Estimates, from a fitted model

Columns: ML-estimated bandgap [electronvolts]; ML-estimated compression modulus [GPa]; ML-estimated Debye temperature [kelvin]
SiO1.8Te0.2: 5.24 39.1 420
CdBiTe3: 0.46 34.5 160
Rb3InP2PbO9: 4.08 54 310
Si2Be2AsP3 (C2, monoclinic): 1.87 98 570
CdMgSe2: 2.80 52 210
AlY3Te6 (Cmc21, orthorhombic): 1.36 39.9 200
CeSeF: 2.07 86 300
AgCuHgSn0.8Sb0.2Te4: 0.41 43.3 160
GaHoO3 (Pnma, orthorhombic): 5.42 192 510
Al0.97In0.03N: 5.65 205 900
Ca3Ge0.2Si0.8O: 0.83 67 460
Sr3Ag2(GeS4)2: 2.68 48.2 260
Y2Na2SiS6: 3.39 37.8 290
Ag6In10Se9S9: 1.48 41.3 180
YK3Cl6: 6.50 16.5 210
Ge2BiF11: 5.60 26.2 250
CoCs4Cl6: 3.93 15.6 150
NiC2O2N2: 3.43 37.9 380
Gd3LaS6: 2.18 78 280
Al0.75Ga0.25Sb: 1.33 56 290
Ta8Fe7S28 (C2221, orthorhombic): 0.83 48.5 260
Li3Nb9(TeO8)4: 3.37 82 390
Na2Si1.96Sn0.04Hg3S8: 2.85 31.5 190
Sn3HoSr6CsS14: 2.59 38.9 240